## BaIr2Si9 (C2/c, monoclinic)
ML-r²SCAN results
first-moment Debye temperature: 509 K

## Bi3Sb3Se8S (P-4m2, tetragonal)
ML-r²SCAN+rVV10 results
first-moment Debye temperature: 211 K

## Rb2Ca6Pr2Si3Se20 (C2/m, monoclinic)
ML-r²SCAN results
first-moment Debye temperature: 294 K

## CsAg2FeV2S8 (P4/mmm, tetragonal)
ML-r²SCAN+U results
first-moment Debye temperature: 396 K

## La3Ni4 (R-3)
ML-r²SCAN results
first-moment Debye temperature: 192 K

## terbium thiophosphate (TbPS4) (P-1, triclinic)
ML-r²SCAN+rVV10 results
first-moment Debye temperature: 490 K

## MgGa4 (I4/mmm)
ML-r²SCAN results
first-moment Debye temperature: 266 K

## Y5Al3C4 (P4/mbm, tetragonal)
ML-r²SCAN results
first-moment Debye temperature: 554 K

## Sr5P4O15 (C2, monoclinic)
ML-r²SCAN results
first-moment Debye temperature: 847 K

## Sr2BN2I (R-3m)
ML-r²SCAN results
first-moment Debye temperature: 662 K

## C3H5N7O7 (Pc, monoclinic)
ML-r²SCAN results
first-moment Debye temperature: 1740 K

## Hg3Te2Se (Pmm2, orthorhombic)
ML-r²SCAN+rVV10 results
first-moment Debye temperature: 166 K